Estimates, from a fitted model

Columns: ML-estimated C11 [GPa]; ML-estimated formation enthalpy [eV/atom]; ML-estimated bulk modulus B [gigapascals]
Pt0.972Ir0.028 is 341, 0.05, 289
tungsten molybdenum oxide W₀.₉₄Mo₀.₀₆O₂ is 395, -2.1, 265
lithium thallium telluride LiTlTe₂ is 33.9, -0.52, 25.1
Ta3Al (P63/mmc) is 298, -0.16, 202
hafnium copper oxide Hf₃CuO₇ is 329, -3.2, 170
strontium potassium fluoride SrKF₃ (#221) is 91, -3.7, 43.6
Mg2C is 273, -0.06, 98
Ca₄Fe₃ClO₈ is 192, -2.6, 121
cobalt silicide CoSi₃ is 250, -0.19, 139
CeGaAs2 is 123, -1.0, 75